Machine-learning estimates for possibly hypothetical materials:

[ML-r2SCAN+U+rVV10] TeSeO4 (Pbam), (210) surface: surface energy γ = 0.48 J/m2
[ML-r2SCAN+rVV10] orthorhombic RuAl2(001)/tetragonal V3B2(201) interface (remark: this method failed a lab check): W_sep = 4.24 J/m2
[ML-r2SCAN] a-MgO-SiO2-Ta2O5-TiO2 (31.1 mol% SiO2, 12.2 mol% TiO2 and 11.1 mol% Ta2O5, balance MgO) (remark: a learned potential made the glass): formation energy E_f = -2.97 eV/atom
[ML-r2SCAN+rVV10 with HSE06 band edges] orthorhombic Li2PdO2(001)/orthorhombic Sn2S3(001) interface: hole barrier from Li2PdO2 into Sn2S3 = -0.26 eV
[ML-HSE06] NH4BePO4 (010) (Pna21), from the bulk band edges: VBM depth below vacuum = 7.49 eV
[ML-r2SCAN+rVV10] Nb(110) in contact with TeO2(100) (remark: this method failed a lab check): W_sep = 5.01 J/m2
[ML-r2SCAN+rVV10] SbAs3Se6 (P21/m), (20-1) surface: surface energy γ = 0.22 J/m2
[ML-r2SCAN+rVV10 with HSE06 band edges] orthorhombic GeF2(011) covered by cubic TiN(100) (remark: this method failed a lab check): ΦBn = 1.62 eV
[ML-r2SCAN] Y3Ag on amorphous HfO2 (remark: a learned potential made the glass): unrelaxed work of separation = 3.73 J/m2
[ML-HSE06] MgAg6Cl8 (Fm-3m): estimated band gap = 2.80 eV
[ML-r2SCAN] amorphous Fe72C13Si8Hf7 alloy (remark: a learned potential made the glass): ΔEf = 0.06 eV/atom
[ML-HSE06 + SOC] InxGa1−xAs (x = 0.4375)/CdxMg1−xSe (x = 0.0625) interface (substrate: InP(001)) (remark: this method failed a lab check): electron barrier from In0.4375Ga0.5625As into Cd0.0625Mg0.9375Se = 0.94 eV